Estimated by a model fitted to DFT

[ML-r²SCAN+rVV10] Fm-3m NbN(100) on Pmn21 Te2SO7(010) (remark: this method failed a lab check: work of separation): W_sep = 0.9 J m-2